Surrogate-model predictions

bixbyite Y2O3, antimony on the yttrium site beside substitutional calcium on the yttrium sublattice
functional: ML-predicted HSE06
association energy for Ca_Y(-1) + Sb_Y(-2) → Ca_Y–Sb_Y(-3): -0.35 eV

orthorhombic Si2N2O, F at an O site paired with W on the Si site
functional: surrogate HSE06
energy released by the reaction F_O(+1) + W_Si(+2) → F_O–W_Si(+3): -1.18 eV

4H-SiC, F_i defect as a nearest neighbour of substitutional Al on the Si site
functional: ML-estimated HSE06
remark: shallow levels aren't counted
thermodynamic 0/-2 level above the valence band: 1.59 eV

beta-Si3N4 in P63/m, Y_Si-Cr_i pair
functional: ML-HSE06
remark: shallow levels aren't counted
position of the +2/+1 level above the VBM: 0.74 eV

silicon, vacancy-assisted Pd on Si sites (with V_Si) in the 0 charge state
functional: surrogate r2SCAN
migration barrier: 1.31 eV

TaN, N-site Pd with an adjacent N vacancy, WC-type
functional: ML-estimated r2SCAN
migration barrier: 4.9 eV

hafnon, HfSiO4, Sn on Hf's site next to interstitial Cu
functional: ML-HSE06
binding energy (positive if they attract) (between neutral defects): 1.71 eV

α-Al2O3, C on O's site next to Cd on Al's site
functional: ML-predicted HSE06
remark: shallow levels aren't counted
+5/+3 charge-state transition energy above the VBM: 1.31 eV

β-Ga2O3, S_O-Co_i pair
functional: ML-estimated HSE06
remark: shallow levels aren't counted
+6/+4 level relative to the VBM: 0.69 eV

α-quartz SiO2, Na_Si-K_i pair
functional: ML-predicted HSE06
binding energy (positive if they attract) (Na_Si(-2) + K_i(+1) → Na_Si–K_i(-1)): 3.12 eV

rhombohedral LaAlO3, nearest-neighbor pair of a Si_La substitution and Be in place of one La atom
functional: estimated HSE06
remark: shallow levels aren't counted
E_C − ε(+1/0): 4.62 eV

alpha-GaN, Mg on Ga's site next to interstitial H
functional: ML-estimated HSE06
binding energy (attraction positive) for Mg_Ga(-1) + H_i(+1) → Mg_Ga–H_i(0): 1.12 eV

A-type La2O3, Sc substituting for La paired with substitutional Zr on the La sublattice
functional: surrogate HSE06
remark: shallow levels aren't counted
depth of the +1/-1 level below the CBM: 0.52 eV

monoclinic ZrO2, Cr_i-F_i pair
functional: ML-HSE06
association energy for Cr_i(-1) + F_i(-1) → Cr_i–F_i(-2): 0.09 eV

Hf0.5Zr0.5O2 in hafnia's polar orthorhombic form, with Hf and Zr in alternate (001) planes, Be at a Hf site paired with a La_Hf substitution
functional: surrogate HSE06
binding energy (positive if they attract) (Be_Hf(-2) + La_Hf(-1) → Be_Hf–La_Hf(-3)): 0.22 eV

monoclinic HfO2 in P21/c, sodium interstitial beside substitutional carbon on the oxygen sublattice
functional: ML-HSE06
remark: shallow levels aren't counted
thermodynamic +7/+5 level above the valence band: 1.81 eV

YOF, vacancy-mediated B_Y (V_Y partner) in the -3 charge state, rhombohedral
functional: ML-estimated HSE06
energy barrier for diffusion (excluding formation): 2.32 eV

In0.5Ga0.5As, with In and Ga in alternate (001) planes (the real alloy is mostly random), Cl_As substitutional defect next to the Ta_In substitutional defect
functional: surrogate HSE06
remark: shallow levels aren't counted
thermodynamic charge transition level (+1/0) from the valence band: 0.58 eV

rock-salt MgO, Zr_Mg-C_i complex
functional: ML-estimated HSE06
remark: shallow levels aren't counted
+5/+4 ionization level above the VBM: 0.47 eV

zinc-blende ZnTe, N on Te's site next to Se on Te's site
functional: estimated HSE06
binding energy with pair and constituents neutral: 0.05 eV

crystalline InGaZnO4, with Ga and Zn ordered in rows, Li_In-Sb_In pair
functional: estimated HSE06
remark: shallow levels aren't counted
position of the +2/+1 level above the VBM: 0.1 eV

zinc-blende GaAs, Cu-on-Ga substitution immediately neighbouring substitutional Li on the Ga site
functional: ML-predicted HSE06
remark: shallow levels aren't counted
transition level above valence band (-1/-2): 0.38 eV

zinc-blende BAs, H interstitial paired with interstitial K
functional: ML-predicted HSE06
binding energy for E_F pinned at mid-gap: 1 eV

zinc-blende InP in F-43m, phosphorus vacancy paired with a sodium interstitial
functional: ML-estimated HSE06
remark: shallow levels aren't counted
+2/0 level relative to the VBM: 0.8 eV